formula & space group & functional & ħω_p [eV] \\
\hline
La$_{3}$MnSi$_{5}$ & P-62c, #190 & ML-DFT (r2SCAN) & 2.0 \\